formula  space group  system  theory  remark  result
cesium difluorophosphate  Cmcm  -  ML-r2SCAN+rVV10  -  mean electron effective mass 0.52 m_e
1L PbI2 in contact with Au(111)  -  -  ML-r2SCAN+rVV10 with HSE06 band edges  this method failed a lab check  electron barrier 0.28 eV
melt-quenched amorphous In–Ga–Ge–O (26.8 at.% In, 6.6 at.% Ga, 5.4 at.% Ge and 61.1 at.% O)  -  -  ML-r2SCAN+rVV10  a learned potential made the glass  Young's modulus 105 GPa
Ca4GeTe3  I4/mmm  -  ML-r2SCAN+rVV10  -  estimated band gap 0.05 eV
CdCN2(01-12) (R-3m) on a NaNO3(10-11) (R-3c) substrate  -  -  ML-r2SCAN+rVV10 with HSE06 band edges  -  valence offset (film less substrate) 2.53 eV
ZnGa2SiO6  P42/nmc  (203) slab, from the bulk band edges  ML-DFT-HSE06  -  ionization energy 8.92 eV
ScPt3Zn2  P-3m1  -  ML-DFT-r2SCAN  -  plasma frequency 5.54 eV
Al0.125Ga0.875P/Al0.875Ga0.125As0.9375P0.0625 heterostructure (substrate: GaP(001))  -  -  ML-HSE06+SOC  this method failed a lab check  electron barrier from the first layer into the second -0.40 eV
NaBaAsS3  P21/c  -  ML-r2SCAN+rVV10  without LO-TO splitting  highest zone-center phonon frequency 372 cm-1
Fe3Al4  Immm  -  ML-r2SCAN, quasi-harmonic to first order  -  mean linear thermal expansion at 300 K by r2SCAN 10.5 10⁻⁶/K
amorphous Si79N21 oxynitride with 18% N  -  -  ML-r2SCAN+rVV10  a learned potential made the glass  formation energy -2.35 eV/atom
1L BiOBr in contact with Cu(110)  -  -  ML-r2SCAN+rVV10 with HSE06 band edges  this method failed a lab check  electron barrier -0.58 eV
Zr3Ca  Pm-3m  (221) slab  ML-DFT-r2SCAN  -  surface energy 1.17 J/m2
MgGeO3  C2/m  (100) surface  ML-DFT-r2SCAN  -  ionization energy 7.40 eV
melt-quenched amorphous Zn–In–Ga–O (30.4 at.% Zn, 8.3 at.% In, 7.4 at.% Ga and 53.9 at.% O)  -  -  ML-r2SCAN+rVV10  a learned potential made the glass  density 5.78 g/cm³
O15H12N4S  P21  -  ML-r2SCAN+rVV10  -  formation energy -0.83 eV/atom
Ti3Mo2B4C4  R-3m  carbon–titanium anti-site defect pair, charge: 0  ML-DFT-r2SCAN  -  energy to exchange two nearby atoms 9.74 eV
melt-quenched amorphous La–Ti–Hf–O (26.4 at.% La, 7.2 at.% Ti, 4.2 at.% Hf and 62.3 at.% O)  -  -  ML-DFT-r2SCAN  a learned potential made the glass  static dielectric constant 24.8
ordered SrPbS0.5Se1.5  I4/mmm  -  ML-r2SCAN+rVV10  -  bulk modulus 52 GPa
KTaO3/KNb0.5Sb0.5O3 on Ba0.5Pb0.5Hf0.25Sn0.75O3(001)  -  -  an ML model of a dielectric-dependent hybrid+SOC  this method failed a lab check  electron barrier from the first layer into the second 0.15 eV
melt-quenched amorphous Al–Hf–Zr–O–N (13.1 at.% Al, 12.7 at.% Hf, 12.7 at.% Zr, 44.4 at.% O and 17.3 at.% N)  -  -  ML-r2SCAN with HSE06's shift  a learned potential made the glass; this method failed a lab check  estimated Tauc gap 3.74 eV
NdBO3(101) (Pnma) on a CdSnP2(110) (I-42d) substrate  -  -  ML-r2SCAN+rVV10 with HSE06 band edges  4f levels left out  valence offset (film less substrate) -2.50 eV
crystalline MoZrC2 on amorphous ZrO2  -  -  ML-DFT-r2SCAN  a learned potential made the glass; this method failed a lab check  effective work function 4.03 eV
Ir3Hf/amorphous HfSiO4 stack  -  -  ML-DFT-r2SCAN  a learned potential made the glass; this method failed a lab check  effective work function 4.57 eV